ML-r²SCAN+rVV10 with HSE06 band edges gives As incorporated on the Se sublattice in Na2Se (space group Fm-3m, cubic) (remark: further charges may be stable) an E(0/-) - E_VBM of 1.9 eV.
ML-r²SCAN+rVV10 with HSE06 band edges gives the Ti(10-10)/monolayer GaTe contact (remark: this method failed a lab check) an n-type Schottky barrier height of 1.2 eV.
ML-r²SCAN predicts that the (11-1) facet of ZnRhBr5 (space group C2/c, monoclinic) (from the bulk band edges) has an ionisation energy of 6.5 eV.
ML-r²SCAN with HSE06's shift gives amorphous Si0.67Al0.2Zr0.13OxNy (N/(N+O) = 0.25) (remark: a learned potential made the glass; this method failed a lab check) an estimated band gap energy by the Tauc method of 4.3 eV.
ML-r²SCAN gives HfCd/SiO2 (remark: a learned potential made the glass; this method failed a lab check) an eWF of 3.7 eV.
ML-HSE gives a vacancy on the S sublattice in MgMnS2 (space group R3m, rhombohedral) (remark: further charges may be stable) an E(+/0) - E_VBM of 1.6 eV.
ML-r²SCAN+U gives Mo(SO4)S (space group P4/nmm, tetragonal) (at 300 K) a lattice contribution to thermal conductivity in the isotopically pure limit of 6 W/m-K.
ML-r²SCAN+rVV10, averaged at 300 K predicts that Ca4CdS5 (space group R-3m) has a ⟨mh*⟩ of 1.1 mₑ.
ML-HSE06 + SOC gives the GaSb0.6875As0.3125/Al0.5625Ga0.4375As0.375P0.625 heterojunction, coherently strained to (001)-oriented Si0.75Ge0.25 (remark: this method failed a lab check) an electron barrier from the first layer into the second layer of -0.1 eV.
ML-r²SCAN predicts that the (0001) facet of MoN (space group P-6m2, hexagonal) has a r²SCAN ΔE_ads(H) of -0.8 eV.
ML-r²SCAN+rVV10 predicts that amorphous Hf0.9Ti0.05Al0.05O1.975 (remark: a learned potential made the glass) has a formation energy of -3.7 eV atom⁻¹.
ML-r²SCAN+rVV10 predicts that I4/mmm Ca2ZnN2(001) on F-43m AlAs(110) (remark: this method failed a lab check) has a work of separation of 0.7 J/m².
ML-r²SCAN gives HfTa2O7 (space group Cm, monoclinic) an optical dielectric constant of 4.6.
ML-r²SCAN predicts that Mg2In3VSe8 (space group R-3m, rhombohedral) has a mh of 3 mₑ.
ML-r²SCAN gives a neutral vacancy on the F sublattice in Be8B2Cl5F17 (space group Pm, monoclinic) (F-rich) an energy of formation of 6.6 eV.
ML-r²SCAN predicts that AgAu5Zn6 (space group Cmmm) has a plasma frequency of 8.6 eV.
ML-r²SCAN predicts that BaBi4Pt7Au2 (space group R-3m) has a ρ(300 K) of 48 μΩ-cm.
ML-r²SCAN predicts that Zr2Fe2GeSi (space group Pmma, orthorhombic) has a modulus of rigidity (G) of 81 GPa.
ML-r²SCAN gives Li4Ac5H6Br2Cl3O10 (space group Pm, monoclinic) an ε∞ (r2SCAN) of 3.3.
ML-r²SCAN+rVV10 gives amorphous Ba0.5Zr0.5O1.5 (remark: a learned potential made the glass) a density ρ of 5.3 g cm⁻³.
ML-HSE06 + SOC gives the Zn0.625Hg0.375Se/In0.3125Al0.6875As0.9375P0.0625 heterojunction, coherently strained to (001)-oriented Hg0.625Cd0.375S (remark: this method failed a lab check) a hole barrier from the first layer into the second layer of -0.3 eV.
ML-r²SCAN with HSE06 band edges predicts that Si incorporated on the As sublattice in Al2AsP (space group P-4m2, tetragonal) (in the growth that favours it most) (remark: further charges may be stable) has a formation energy with the Fermi level at midgap of 1.0 eV.
ML-r²SCAN with HSE06 band edges gives interstitial Al in Y3AlTe6 (space group R-3) (in the growth that favours it most) (remark: further charges may be stable) a formation energy with the Fermi level at midgap of 0.8 eV.
ML-r²SCAN+U+rVV10 gives Mn2VSe4 (space group P21/m, monoclinic) (remark: without LO-TO splitting) an ω_max(Γ) of 290 cm-1.
ML-r²SCAN predicts that amorphous Zr94Si6 oxide (remark: a learned potential made the glass) has a low-frequency dielectric constant of 23.
ML-r²SCAN+rVV10 gives Ir(001) on BN(110) (zinc blende type) (remark: this method failed a lab check) a work of separation of 2.5 J/m².
ML-r²SCAN predicts that Th4C3Ge (space group R-3m, rhombohedral) has an E_f of -0.5 eV atom⁻¹.
ML-r²SCAN gives amorphous C7Co69Hf24 (remark: a learned potential made the glass) a formation energy of -0.1 eV atom⁻¹.
ML-r²SCAN predicts that the (01-12) facet of Nb3Fe2B12 (space group R3m, rhombohedral) has a workfunction of 4.5 eV.
ML-r²SCAN+rVV10 predicts that a neutral vacancy on the Te sublattice in La2Te3 (space group Fddd, orthorhombic) (Te-rich) has an energy of formation of 3.8 eV.
ML-r²SCAN+rVV10 gives the (11-1) facet of La5SbP4 (space group C2/m, monoclinic) a γ_surf of 0.9 J/m².
ML-DFT-LDA gives the (102) facet of PbZr2As2O (space group P4/mmm, tetragonal) a workfunction of 4.2 eV.